Surrogate-model predictions

{"formula": "P3̄m1 BaMg₂Sb₂(0001) covered by Im3̄m Fe(110)", "xc": "ML-predicted r2SCAN+rVV10", "remark": "this method failed a lab check: work of separation", "work of separation [J/m²]": 1.83}